crystal  symmetry  method  clamped-ion permittivity ε∞ computed with the r2SCAN functional
BaCd2F6  P-3m1  ML-DFT (r2SCAN)  2.42